Properties predicted by machine learning for possibly hypothetical materials (not calculations).

When CuGeSiO5 (space group P21/c) is calculated with ML-r2SCAN+U+rVV10, the shear modulus is 48.7 GPa.